ML-DFT-r2SCAN predicts that Ga11As5Se3S6 (space group P-4) has an ion-clamped dielectric constant (r²SCAN) of 7.64.

ML-r2SCAN+rVV10 gives a dilute solid solution of indium in carbon (C) (space group P63/mmc) a ΔH_sol (elemental solute reference) of 7.61 eV.

ML-DFT-r2SCAN predicts that the (010) surface of Sr4AuZn3 (space group Pmm2) has a γ_surf of 0.50 J/m².

ML-DFT-HSE06 gives FrMgBr3 (space group P63/mmc) an estimated energy gap of 5.23 eV.

ML-DFT-PBEsol gives the (010) surface of HfTiW14 (space group Cmmm) a vacuum work function of 4.83 eV.

ML-r2SCAN+rVV10 gives the (11-20) surface of CrNb3Se8 (space group R3m) a γ_surf of 1.00 J/m².

ML-DFT-r2SCAN gives Ta5W3 (space group Pmm2) a plasma frequency of 6.43 eV.

ML-r2SCAN+rVV10 predicts that monolayer SnO contacted by PtTe2 has a work per unit area to rigidly separate the interface of 0.22 J/m².

ML-DFT-r2SCAN predicts that the WC-type hafnium mononitride (0001) surface has a γ_surf of 2.49 J/m².

ML-r2SCAN+rVV10 predicts that NaU2SnBr6O4 (space group P1) has an estimated energy gap of 0.92 eV.

ML-HSE06+SOC predicts that the InSb0.125As0.875/GaSb heterojunction (substrate: InP(001)) (remark: this method failed a lab check) has a band offset VBM(InAs0.875Sb0.125) − VBM(GaSb) of -0.50 eV.

ML-HSE06+SOC gives the GaP0.125As0.875/Sn0.0625Ge0.9375 heterojunction (substrate: GaAs(001)) (remark: this method failed a lab check) a band offset VBM(GaAs0.875P0.125) − VBM(Ge0.9375Sn0.0625) of -0.75 eV.